Surrogate-model predictions

wurtzite GaN, nearest-neighbor pair of a N_i interstitial and a tin atom occupying a gallium site by surrogate HSE06 => reaction energy gain for Sn_Ga(+1) + N_i(0) → Sn_Ga–N_i(+1) -0.13 eV
Hf0.5Zr0.5O2 in hafnia's polar orthorhombic form, with Hf and Zr in alternate (001) planes, complex of K on the Hf sublattice and a single Al atom replacing Zr at nearest-neighbour separation by estimated HSE06 => binding energy for Al_Zr(-1) + K_Hf(-1) → Al_Zr–K_Hf(-2) 1.23 eV